Estimates, from a fitted model

Table. ML-estimated formation energy [eV/atom].
V2PtO6: -1.9
R-3m Cd3Sn: 0.00
RbBi(SO4)2: -1.7
K2GeBi2S2F8: -2.2
ScO2: -3.3
Sn3Te5: -0.24
Br14SbSm3Sr: -1.8
P21/c SmAs5O14: -1.8
P-3m1 CGe2: 0.29
LaCr2: 0.15
PO: -1.6
Cu7Ni: 0.00
RbCa6Ti3ReO16: -3.1
PtBr4: -0.36
Na4CrIr3O11: -1.4
YF5: -3.1
P4/nmm Ag2Bi: 0.05
Cs0.1Rb0.9Br: -2.0